Machine-learning estimates, not calculations

surrogate HSE06 predicts that Ag on B's site next to a vacancy of B in BN [F-43m] (remark: shallow levels aren't counted) has a (4−/5−) transition level above the valence band of 4.77 eV.
ML-estimated HSE06 predicts that Te on O's site next to Ti on Ce's site in ceria (CeO2) [Fm-3m] (remark: shallow levels aren't counted) has an acceptor ionization energy (0/−) of 3.29 eV.